These calculated values have been blurred a little, so none is exact

| Compound | Symmetry | Case | Method | Result |
|---|---|---|---|---|
| ferroelectric orthorhombic HfO2 | - | Si_{Hf}–Ta_{Hf} pair | approximate HSE06 | E_b (positive means attraction) for Si_{Hf} (q = -2) + Ta_{Hf} (q = 0) ⇌ (Si_{Hf}–Ta_{Hf}) (q = -2) 0.26 eV |
| alpha-Al2O3 | No. 167 | Ca_{Al}–Y_{Al} pair | approximate HSE06 | E_b (positive means attraction) for neutral defects 0.3 eV |